Approximate values from a learned model for known or invented materials

We ran ML-r²SCAN+rVV10 on Sn₃AgNi₅ (#193) and found that its bulk modulus K is 154 GPa.

We ran ML-r2SCAN meta-GGA on Ga₃AgBa₂Ge₄ (#115) and found that its shear elastic modulus is 27 GPa.